A fitted model's guesses (not calculations)

| Compound | Functional | Remark | Estimated optical band gap (Tauc) [eV] |
|---|---|---|---|
| a-Hf$_{0.4}$Zr$_{0.37}$Ti$_{0.23}$O$_2$ | ML-r2SCAN with HSE06's shift | a learned potential made the glass; this method failed a lab check | 4.4 |